| crystal | functional | minimum interfacial distance [angstrom] |
|---|---|---|
| anti-K2NiF4-type Ca4P2O(001) covered by cubic hafnium nitride (100) | ML-r²SCAN+rVV10 | 2.58 |
| trigonal silica(10-10) covered by rhombohedral copper gallium oxide (01-12) | ML-r²SCAN+rVV10 | 1.64 |
| trigonal zirconium diselenide (0001) covered by cubic trivanadium silicide (100) | ML-r²SCAN+rVV10 | 2.45 |
| tetragonal InGaAs2(112) [zincblende (110)] covered by trigonal SrMg2Sb2(0001) | ML-r²SCAN+rVV10 | 2.58 |
| cubic titanium nitride (100) covered by hexagonal tantalum diboride (0001) | ML-r²SCAN+rVV10 | 2.24 |
| Fd-3m ScNi2(110) on P63/mmc MoTe2(0001), fit 2 | ML-r²SCAN+rVV10 | 2.42 |
| B2 TbZn(111) covered by cubic TaIr3(111) | ML-r²SCAN+rVV10 | 2.59 |
| monoclinic hafnium tritelluride (001) covered by trigonal Sb2Te(0001) | ML-r²SCAN+rVV10 | 3.61 |
| P63/mmc MoSe2(0001) on Cmc21 HfGeTe4(010) | ML-r²SCAN+rVV10 | 3.48 |
| tetragonal barium peroxide (001) covered by cubic sodium chloride (110) | ML-r²SCAN+rVV10 | 2.39 |
| α-CaF2(111) covered by orthorhombic Ag3Sn(100) | ML-r²SCAN+rVV10 | 2.53 |
| B2 YbIn(110) covered by face-centered cubic palladium(110) | ML-r²SCAN+rVV10 | 2.65 |